Estimated by a model fitted to DFT

Task: estimate the estimated r²SCAN+rVV10 result for Ca(001) bonded to VN(110) (rock salt structure) (remark: this method has passed no lab check, and failed one on pairs that react).
Answer: work of separation 2.62 J/m²

Q: What does estimated r²SCAN+rVV10 give for a hexagonal Pm(0001)/orthorhombic MoP₂(021) junction?
A: The work of separation is 2.87 J/m².

Q: What does estimated r²SCAN+rVV10 give for a trigonal ZrTe₂(0001)/hexagonal CdS(101̄0) junction (remark: this method failed a lab check: work of separation)?
A: The work of separation is 0.33 J/m².

Task: estimate the estimated r²SCAN+rVV10 result for Ba(110) bonded to NiSi(111) (MnP structure) (remark: this method has passed no lab check, and failed one on pairs that react).
Answer: work of separation 2.11 J/m²

Task: estimate the estimated r²SCAN+rVV10 result for a tetragonal Sn(100)/hexagonal ScB₂(101̄1) junction.
Answer: work of separation 1.86 J/m²

Task: estimate the estimated r²SCAN+rVV10 result for a trigonal Ta₂C(011̄1)/cubic ZrRh₃(100) junction.
Answer: work of separation 5.22 J/m²

Task: estimate the estimated r²SCAN+rVV10 result for a chalcopyrite AgAlTe₂(110)/orthorhombic SnS(100) junction.
Answer: work of separation 0.24 J/m²

Task: estimate the estimated r²SCAN+rVV10 result for P-6m2 WC(11-20) on Cmcm ZrGe2(010).
Answer: work of separation 3.59 J/m²

Task: estimate the estimated r²SCAN+rVV10 result for P21/c NdS2(100) on Pnma SrZrO3(010).
Answer: work of separation 1.4 J/m²

Q: What does estimated r²SCAN+rVV10 give for P63/mmc Hf(0001) on Pm-3m NiAl(111)?
A: The work of separation is 4.29 J/m².

Task: estimate the estimated r²SCAN+rVV10 result for a tetragonal TaO₂(110)/fcc Pt(111) junction.
Answer: work of separation 2.2 J/m²

Task: estimate the estimated r²SCAN+rVV10 result for a monoclinic TaTe₂(201̄)/rhombohedral Bi₃Se₄(0001) junction.
Answer: work of separation 0.26 J/m²

Q: What does estimated r²SCAN+rVV10 give for Pm-3m PdCu3(100) on I4/mmm TiGa3(001)?
A: The work of separation is 3.98 J/m².

Q: What does estimated r²SCAN+rVV10 give for Pt(111) bonded to RuB₂(210) (ruthenium diboride structure) (remark: this method has passed no lab check, and failed one on pairs that react)?
A: The work of separation is 4.07 J/m².

Q: What does estimated r²SCAN+rVV10 give for P6/mmm MgB2(10-10) on C2/m Ga2O3(100) (remark: this method failed a lab check: work of separation)?
A: The work of separation is 1.81 J/m².

Q: What does estimated r²SCAN+rVV10 give for an orthorhombic BaPd(111)/hexagonal TaB₂(0001) junction?
A: The work of separation is 2.41 J/m².